These calculated values have been blurred a little, so none is exact.

The value we adopt for the approximate PBE0 (2-/3-) triple acceptor level above the valence band of V_O–V_Al in theta-Al2O3 is 6.5 eV.
With the approximate r²SCAN functional, the (+/0) donor level above the valence band for F on O's site next to a vacancy of Si in Si2N2O (Cmc21) (remark: the host may rearrange around F_O–v_Si(+1); the host may rearrange around F_O–v_Si(0)) works out to 1.38 eV.
For C on As's site next to interstitial H in zinc-blende AlAs (F-43m), the (0/2-) transition level above the valence band at the approximate r²SCAN level of theory is about 1.30 eV.
The acceptor ionization energy (0/-) for C_B–Al_B in h-BN, according to approximate PBE0, is about 5.58 eV.
Here the (3+/2+) triple donor level above the valence band for N_O–N_O in cubic Sc2O3 (Ia-3) is given by approximate HSE as about 1.89 eV.
With approximate HSE, the (+/0) donor level above the valence band for interstitial Fe in diamond cubic Si (Fd-3m) is about 1.2 eV.
The predicted (2+/0) transition level above the valence band for N_O–Hf_Al in rhombohedral LaAlO3, using approximate HSE, is 1.54 eV.
We consider Ti on Hf's site in HfO2 (Pca21) (remark: the host may rearrange around Ti_Hf(+2)), for which the approximate PBE0 (2+/+) double donor level above the valence band is 1.2 eV.
Density functional theory with approximate HSE puts the (4+/3+) transition level above the valence band for W_In–F_O in InGaZnO4 (P2/m, ordered alloy) (remark: F_O–W_In(+4) may not be converged) at 1.38 eV.
Estimated (+/0) donor level above the valence band for H_i–La_Hf in hafnon (HfSiO4) (approximate PBE0): 0.46 eV.
Applied to Sn_In–C_O in bixbyite In2O3 (remark: C_O–Sn_In(+5) may not be converged), approximate PBE0 gives the (5+/2+) transition level above the valence band as 2.55 eV.
We consider W on Hf's site in monoclinic HfO2 (P21/c) (remark: some electrons of W_Hf(-3) may be the host's own), for which the approximate r²SCAN (-/3-) transition level above the valence band is 4.79 eV.
According to approximate r²SCAN, the (2+/0) transition level above the valence band for C_Al–C_Al in corundum (Al2O3) (remark: the host may rearrange around C_Al–C_Al(0); C_Al–C_Al(0) may not be converged) equals 1.54 eV.
